- Tl<sub>2</sub>TcI<sub>6</sub> (thallium technetium iodide) (space group Fm-3m, No. 225): ML-r2SCAN+rVV10 shifted to the HSE06 gap refractive index at 589 nm 3.31
- Cs<sub>2</sub>Sc<sub>2</sub>PuSe<sub>6</sub> (cesium scandium plutonium selenide) (space group C2/m, No. 12): ML-r2SCAN+rVV10 shifted to the HSE06 gap refractive index at 589 nm 2.66
- EuNa<sub>2</sub>GeSeS<sub>3</sub> (space group Cm, No. 8): ML-r2SCAN shifted to the HSE06 gap refractive index at 589 nm 2.29
- CdZrO3 (space group Cm): ML-r2SCAN shifted to the HSE06 gap with spin–orbit coupling refractive index at 589 nm 2.15
- C<sub>7</sub>Cs<sub>5</sub>CuN<sub>5</sub>O<sub>3</sub> (space group P-1, No. 2): ML-r2SCAN+rVV10 shifted to the HSE06 gap refractive index at 589 nm 1.71
- K<sub>3</sub>ScP<sub>2</sub>O<sub>8</sub> (space group P2<sub>1</sub>/m, No. 11): ML-r2SCAN shifted to the HSE06 gap refractive index at 589 nm 1.64
- K<sub>2</sub>Tl<sub>2</sub>PbBr<sub>6</sub> (potassium thallium lead bromide) (space group C2/m, No. 12): ML-r2SCAN+rVV10 shifted to the HSE06 gap refractive index at 589 nm 2.04
- Cu<sub>2</sub>Nd<sub>3</sub>Ca<sub>4</sub>Li<sub>3</sub>O<sub>12</sub> (space group C2, No. 5): ML-r2SCAN shifted to the HSE06 gap refractive index at 589 nm 2.04
- Ba<sub>6</sub>Yb<sub>2</sub>Ga<sub>4</sub>O<sub>15</sub> (barium ytterbium gallium oxide) (space group P2/c, No. 13): ML-r2SCAN shifted to the HSE06 gap refractive index at 589 nm 1.79
- C<sub>12</sub>H<sub>11</sub>NO<sub>6</sub> (space group P-1, No. 2): ML-r2SCAN+rVV10 shifted to the HSE06 gap refractive index at 589 nm 1.86
- Gd<sub>4</sub>AlSbWO<sub>12</sub> (space group P-1, No. 2): ML-r2SCAN+U shifted to the HSE06 gap refractive index at 589 nm 2.21
- MgNiF<sub>5</sub> (magnesium nickel fluoride) (space group C2/c, No. 15): ML-r2SCAN+U shifted to the HSE06 gap refractive index at 589 nm 1.60
- Li<sub>2</sub>NaPaSe<sub>4</sub> (lithium sodium protactinium selenide) (space group P2/m, No. 10): ML-r2SCAN shifted to the HSE06 gap refractive index at 589 nm 2.80
- Li<sub>2</sub>Na<sub>2</sub>P<sub>2</sub>S<sub>6</sub> (space group C2/m, No. 12): ML-r2SCAN shifted to the HSE06 gap refractive index at 589 nm 2.18
- KRbTl<sub>2</sub>Te<sub>2</sub> (potassium rubidium thallium telluride) (space group P-3m1, No. 164): ML-r2SCAN shifted to the HSE06 gap with spin–orbit coupling refractive index at 589 nm 3.89
- DyY<sub>2</sub>InS<sub>6</sub> (dysprosium yttrium indium sulfide) (space group P2<sub>1</sub>2<sub>1</sub>2, No. 18): ML-r2SCAN shifted to the HSE06 gap refractive index at 589 nm 2.77
- Ga<sub>8</sub>InTe<sub>8</sub>H<sub>15</sub> (space group I4<sub>1</sub>/amd, No. 141): ML-r2SCAN+rVV10 shifted to the HSE06 gap refractive index at 589 nm 2.73
- RbNaBeCl<sub>4</sub> (rubidium sodium beryllium chloride) (space group P2<sub>1</sub>/m, No. 11): ML-r2SCAN+rVV10 shifted to the HSE06 gap refractive index at 589 nm 1.66
- C<sub>4</sub>H<sub>4</sub>BeN<sub>6</sub>S<sub>4</sub> (space group C2/c, No. 15): ML-r2SCAN+rVV10 shifted to the HSE06 gap refractive index at 589 nm 2.10
- CeCrCoF<sub>9</sub> (cerium chromium cobalt fluoride) (space group I-43m, No. 217): ML-r2SCAN+U shifted to the HSE06 gap refractive index at 589 nm 1.53
- C<sub>8</sub>H<sub>16</sub>Cl<sub>2</sub>O<sub>6</sub>Zn (space group Pbcn, No. 60): ML-r2SCAN+rVV10 shifted to the HSE06 gap refractive index at 589 nm 1.62
- PdFCl<sub>3</sub> (space group P1, No. 1): ML-r2SCAN+rVV10 shifted to the HSE06 gap refractive index at 589 nm 3.11
- Cl4KRb3 (space group Cmmm): ML-r2SCAN+rVV10 shifted to the HSE06 gap refractive index at 589 nm 1.56
- Sr4RuOsO8 (space group Cmmm): ML-r2SCAN shifted to the HSE06 gap refractive index at 589 nm 2.38
- RbCdBiO<sub>4</sub> (rubidium cadmium bismuth oxide) (space group I4mm, No. 107): ML-r2SCAN shifted to the HSE06 gap refractive index at 589 nm 2.21
- C<sub>10</sub>H<sub>9</sub>ClO<sub>2</sub> (space group P-1, No. 2): ML-r2SCAN+rVV10 shifted to the HSE06 gap refractive index at 589 nm 1.85
- Se<sub>12</sub>H<sub>17</sub>PO (space group P1, No. 1): ML-r2SCAN+rVV10 shifted to the HSE06 gap refractive index at 589 nm 2.20
- K<sub>2</sub>Sc<sub>2</sub>SnTe<sub>6</sub> (potassium scandium tin telluride) (space group C2/m, No. 12): ML-r2SCAN+rVV10 shifted to the HSE06 gap refractive index at 589 nm 3.04
- KMg<sub>4</sub>As<sub>3</sub> (potassium magnesium arsenide) (space group R-3m, No. 166): ML-r2SCAN shifted to the HSE06 gap refractive index at 589 nm 3.02
- Rb<sub>2</sub>Ti<sub>2</sub>O<sub>5</sub> (rubidium titanium oxide) (space group Pnna, No. 52): ML-r2SCAN shifted to the HSE06 gap refractive index at 589 nm 1.88
- Al<sub>2</sub>FePb<sub>2</sub>HSi<sub>4</sub>BO<sub>16</sub> (space group P-1, No. 2): ML-r2SCAN+U shifted to the HSE06 gap refractive index at 589 nm 1.82
- LiTlMgBr<sub>4</sub> (lithium thallium magnesium bromide) (space group I-4, No. 82): ML-r2SCAN+U+rVV10 shifted to the HSE06 gap refractive index at 589 nm 1.88